Neural-network predictions for materials that may not exist (not calculations)

[ML-DFT-PBEsol] Ti4B4CN (R-3m): shear elastic modulus = 233 GPa
[ML-DFT-r2SCAN] Au3O19Cu2Si12 (P-42m): shear elastic modulus = 33.8 GPa
[ML-DFT-r2SCAN] Ca3NiGa4 (P4/mmm): shear elastic modulus = 29.6 GPa
[ML-DFT-r2SCAN] Ca12Pt6In (Im-3): shear elastic modulus = 18.3 GPa
[ML-DFT-r2SCAN] MgAg8Ga2 (Pm): shear elastic modulus = 25.3 GPa
[ML-DFT-r2SCAN] NbSb2As3O15 (P4/n): shear elastic modulus = 65 GPa
[ML-DFT-r2SCAN] SnSb2Te3 (P-3m1): shear elastic modulus = 13.1 GPa
[ML-DFT-r2SCAN] Ag2MgSnTe2Se2 (Fmm2): shear elastic modulus = 13.0 GPa
[ML-DFT-r2SCAN] Y4Re3Rh4C7 (P-4m2): shear elastic modulus = 86 GPa
[ML-DFT-r2SCAN] SrMgAgIn2 (I-43m): shear elastic modulus = 19.4 GPa
[ML-DFT-r2SCAN] ZrTa3MnAl11Zn33Ge3 (C2/m): shear elastic modulus = 56 GPa
[ML-DFT-r2SCAN] Na2ZrF6 (P21/c): shear elastic modulus = 19.2 GPa
[ML-r2SCAN+rVV10] Ba6PTe2I3 (C2/m): shear elastic modulus = 15.7 GPa
[ML-DFT-r2SCAN] Rb3Al7In3Sb11 (C2): shear elastic modulus = 20.1 GPa
[ML-DFT-r2SCAN] Ca6Pd2P (P-62m): shear elastic modulus = 16.8 GPa
[ML-r2SCAN+U] Mg2Fe2O5 (Imma): shear elastic modulus = 80 GPa
[ML-DFT-r2SCAN] WRe2O6 (P42/mnm): shear elastic modulus = 115 GPa
[ML-DFT-r2SCAN] La8Co21Ru3 (Cm): shear elastic modulus = 26.6 GPa
[ML-r2SCAN+rVV10] CsCu3SiSe4 (P21/m): shear elastic modulus = 14.2 GPa
[ML-DFT-r2SCAN] Cu6AuGa2 (Immm): shear elastic modulus = 36.9 GPa
[ML-DFT-r2SCAN] TiAlIn2Pd4Au12 (P-42m): shear elastic modulus = 32.3 GPa
[ML-DFT-r2SCAN] NpC (P4/nmm): shear elastic modulus = 69 GPa
[ML-r2SCAN+rVV10] KHg2-type SrAl2: shear elastic modulus = 40.3 GPa
[ML-DFT-r2SCAN] Cr6Co3Ir3N4 (Pm): shear elastic modulus = 136 GPa